Learned estimates of DFT results for possibly hypothetical materials:

Calculations on Ag12Cu6Pt (No. 148) with ML-r²SCAN yield an ω_p,min of 6.4 eV.
With ML-r²SCAN, we obtain for Ba2Ga4Pd5 (No. 64) a daylight transmission at 10 nm thickness of 34 %.